ML estimates for possibly hypothetical materials (not first-principles results).

When SrAg2ZnAl (I-4m2) is calculated with ML-DFT (r2SCAN), the localized surface plasmon resonance quality factor −ε_1/ε_2 at 633 nm is 1.33.